Values estimated by a neural network for materials that may not exist:

Pb$_3$Co/a-Al$_2$O$_3$ interface, with 2 interfacial O atoms per nm²; ML-r²SCAN (remark: a learned potential made the glass; this method failed a lab check); WF_eff 4.44 eV
ordered Ba$_{0.75}$Sr$_{0.25}$GeO$_3$ [C2/c]; ML-r²SCAN; hole effective mass 9.1 m0